Surrogate-model predictions

VFeSb(100) (F-43m) covered by SrO(100) (Fm-3m) by ML-predicted r2SCAN+rVV10 => work of separation 1.21 J/m²
Nb(110) (Im-3m) covered by Pt2Ge3(100) (Pnma) by ML-predicted r2SCAN+rVV10 => work of separation 3.73 J/m²
IrO2(101) (P42/mnm) covered by CoPt(101) (P4/mmm) by ML-predicted r2SCAN+rVV10 => work of separation 3.11 J/m²
film of Pb(111) on ZrO2(001) (tetragonal zirconia structure) by ML-predicted r2SCAN+rVV10 (remark: this method failed a lab check: a work of adhesion's change between two substrates) => work of separation 0.44 J/m²
Al2O3(0001) (R-3c) covered by Ge2As2Te5(0001) (P-3m1) by ML-predicted r2SCAN+rVV10 => work of separation 0.48 J/m²
SiSe2(110) (Ibam) covered by Ba3In2O6(001) (I4/mmm) by ML-predicted r2SCAN+rVV10 => work of separation 0.24 J/m²
Fm-3m LiI(100) on R-3 Ba2BiSbO6(10-14) by ML-predicted r2SCAN+rVV10 => work of separation 0.68 J/m²
CdF2(110) (Fm-3m) covered by ThO2(110) (Fm-3m) by ML-predicted r2SCAN+rVV10 => work of separation 2.23 J/m²
PbSe(100) (Fm-3m) covered by Ge2Sb2Te5(0001) (P-3m1) by ML-predicted r2SCAN+rVV10 => work of separation 0.28 J/m²
Au(001) on Si-ended V3Si(111) (A15 structure) by ML-predicted r2SCAN+rVV10 (remark: this method has passed no lab check, and failed one on pairs that react) => work of separation 3.25 J/m²
ZrB2(10-11) (P6/mmm) covered by TaS3(10-1) (P21/m) by ML-predicted r2SCAN+rVV10 => work of separation 1.15 J/m²
Sr2PdO3(001) (Immm) covered by FeNi3(110) (Pm-3m) by ML-predicted r2SCAN+rVV10 (remark: this method failed a lab check: work of separation) => work of separation 1.79 J/m²
HfO2(001) (P42/nmc) covered by InBi(001) (P4/nmm) by ML-predicted r2SCAN+rVV10 (remark: this method failed a lab check: work of separation) => work of separation 0.42 J/m²
CaHBr(001) (P4/nmm) covered by BaNbO3(100) (Pm-3m) by ML-predicted r2SCAN+rVV10 (remark: this method failed a lab check: work of separation) => work of separation 0.58 J/m²
Pm-3m CsBr(110) on Pnma BaCeO3(001) by ML-predicted r2SCAN+rVV10 => work of separation 0.68 J/m²
PtSi(101) (Pnma) covered by TiB2(0001) (P6/mmm) by ML-predicted r2SCAN+rVV10 => work of separation 4.72 J/m²
LaPt2(111) (Fd-3m) covered by Ta2N(0001) (P-31m) by ML-predicted r2SCAN+rVV10 => work of separation 3.81 J/m²
NaI(100) (Fm-3m) covered by BeO(11-20) (P63mc) by ML-predicted r2SCAN+rVV10 => work of separation 0.29 J/m²
Ba3TiS5(001) (I4/mcm) covered by InP(100) (F-43m) by ML-predicted r2SCAN+rVV10 => work of separation 0.97 J/m²
ScPt(111) (Pm-3m) covered by Nb(110) (Im-3m) by ML-predicted r2SCAN+rVV10 => work of separation 3.42 J/m²
W2B(101) (I4/mcm) covered by WC(10-11) (P-6m2) by ML-predicted r2SCAN+rVV10 => work of separation 6.1 J/m²
I4/mcm W5Si3(100) on Pm-3m LiTl(110) by ML-predicted r2SCAN+rVV10 => work of separation 1.86 J/m²
P21/m PbTi3O7(100) on Fm-3m PbSe(110) by ML-predicted r2SCAN+rVV10 => work of separation 0.58 J/m²
Pnma PtSi(101) on Cc Cu2GeSe3(010) by ML-predicted r2SCAN+rVV10 (remark: this method failed a lab check: work of separation) => work of separation 1.49 J/m²
B6P(01-12) (R-3m) covered by PrCd(110) (Pm-3m) by ML-predicted r2SCAN+rVV10 (remark: this method failed a lab check: work of separation) => work of separation 2.67 J/m²
film of Sr(111) on CaZrO3(001) (orthorhombic perovskite type) by ML-predicted r2SCAN+rVV10 (remark: this method failed a lab check: a work of adhesion's change between two substrates) => work of separation 0.75 J/m²
Ru5Si3(110) (Pbam) covered by SrTl(110) (Pm-3m) by ML-predicted r2SCAN+rVV10 => work of separation 2.54 J/m²
NbGa3(112) (I4/mmm) covered by MgB2(0001) (P6/mmm) by ML-predicted r2SCAN+rVV10 => work of separation 3.82 J/m²
film of Cd(0001) on PtCoO2(11−20) (delafossite type) by ML-predicted r2SCAN+rVV10 (remark: this method has passed no lab check, and failed one on pairs that react) => work of separation 1.79 J/m²
Be(0001) (P63/mmc) covered by Dy(10-10) (P63/mmc) by ML-predicted r2SCAN+rVV10 => work of separation 2.75 J/m²
BaTiO3(11-20) (R3m) covered by KDyS2(10-14) (R-3m) by ML-predicted r2SCAN+rVV10 => work of separation 0.86 J/m²
Ti(0001) (P63/mmc) covered by NbAs(001) (I41md) by ML-predicted r2SCAN+rVV10 => work of separation 4.57 J/m²